Surrogate-model predictions

formula & method & remark & work of separation W$_{sep}$ [J m-2] \\
\hline
film of AgInO$_2$(01$\bar{1}$2) on BaSnO$_3$(100) & ML-estimated r2SCAN+rVV10 & - & 1.23 \\
film of TbTe(100) on Ru(10$\bar{1}$1) & ML-estimated r2SCAN+rVV10 & - & 2.66 \\
film of Os(10$\bar{1}$1) on TiC(100) & ML-estimated r2SCAN+rVV10 & - & 4.14 \\
film of Mo$_5$Si$_3$(100) on TaAs(001) & ML-estimated r2SCAN+rVV10 & - & 5.14 \\
film of V$_5$Si$_3$(110) on VNi$_3$(101) & ML-estimated r2SCAN+rVV10 & - & 5.09 \\
film of NbO(100) on YbIn(100) & ML-estimated r2SCAN+rVV10 & - & 2.6 \\
film of CrB$_4$(001) on Li$_2$CN$_2$(101) & ML-estimated r2SCAN+rVV10 & this method failed a lab check: work of separation & 0.91 \\
P63/mmc Ta3AlC2(0001) on Fm-3m NaI(100) & ML-estimated r2SCAN+rVV10 & this method failed a lab check: work of separation & 0.54 \\
film of Ra(110) on SnO(001) & ML-estimated r2SCAN+rVV10 & this method failed a lab check: work of separation & 0.53 \\
film of Ti$_5$Se$_4$(100) on RbH(110) & ML-estimated r2SCAN+rVV10 & this method failed a lab check: work of separation & 0.42 \\
Cmc21 Rb2S3(100) on F-43m GaSb(110) & ML-estimated r2SCAN+rVV10 & - & 0.64 \\
film of As(0001) on WSi$_2$(110) & ML-estimated r2SCAN+rVV10 & - & 1.42 \\
film of BaZrO$_3$(100) on ferroelectric orthorhombic ZrO$_2$(100) & ML-estimated r2SCAN+rVV10 & - & 1.61 \\
Cu(001) on Ti-ended Ti3SiC2(0001) (312 MAX structure) & ML-estimated r2SCAN+rVV10 & this method has passed no lab check, and failed one on pairs that react & 4.29 \\
Fm-3m CoSi2(110) on R-3c PrAlO3(10-14) & ML-estimated r2SCAN+rVV10 & this method failed a lab check: work of separation & 1.51 \\
film of Cu$_3$TaS$_4$(100) on perovskite CaSnO$_3$(010) & ML-estimated r2SCAN+rVV10 & - & 1.08 \\